Output of a DFT surrogate for materials that may not exist

compound & method & remark & energy of formation [eV atom⁻¹] \\
\hline
amorphous La73Hf27 oxynitride with 31% N & ML-r²SCAN+rVV10 & a learned potential made the glass & -3.0 \\